Ru(11$\bar{2}$0)/InSe monolayer
functional: ML-r²SCAN+rVV10
work of separation without relaxation: 4.3 J/m^2

Hf(0001)/GaTe monolayer
functional: ML-r²SCAN+rVV10
work of separation without relaxation: 1.8 J/m^2

AuAl$_2$(111)/MoS$_2$ monolayer
functional: ML-r²SCAN+rVV10
work of separation without relaxation: 0.7 J/m^2

TiSe$_2$/HfS$_2$ monolayer
functional: ML-r²SCAN+rVV10
work of separation without relaxation: 0.3 J/m^2

TaSe$_2$/GaTe monolayer
functional: ML-r²SCAN+rVV10
work of separation without relaxation: 0.3 J/m^2

Os(10$\bar{1}$0)/MoSi$_2$N$_4$ monolayer
functional: ML-r²SCAN+rVV10
work of separation without relaxation: 0.5 J/m^2

IrTe$_2$/MoTe$_2$ monolayer
functional: ML-r²SCAN+rVV10
work of separation without relaxation: 0.4 J/m^2

TiN(100)/SnSe monolayer
functional: ML-r²SCAN+rVV10
work of separation without relaxation: 0.8 J/m^2

IrO$_2$(110)/MoSi$_2$N$_4$ monolayer
functional: ML-r²SCAN+rVV10
work of separation without relaxation: 0.5 J/m^2

monolayer WSSe (S side down) on PdBi2
functional: ML-r²SCAN+rVV10
work of separation without relaxation: 0.3 J/m^2

monolayer Bi2Te3 on Rh(100)
functional: ML-r²SCAN+rVV10
work of separation without relaxation: 3.1 J/m^2

monolayer SnSe on RuO2(110)
functional: ML-r²SCAN+rVV10
work of separation without relaxation: 1.8 J/m^2

As(01$\bar{1}$2)/WSi$_2$N$_4$ monolayer
functional: ML-r²SCAN+rVV10
work of separation without relaxation: 0.3 J/m^2

Zn(0001)/SnS monolayer
functional: ML-r²SCAN+rVV10
work of separation without relaxation: 0.5 J/m^2

NbS$_2$/TiS$_3$ monolayer
functional: ML-r²SCAN+rVV10
work of separation without relaxation: 0.3 J/m^2

Ru(10$\bar{1}$0)/GaS monolayer
functional: ML-r²SCAN+rVV10
work of separation without relaxation: 1.4 J/m^2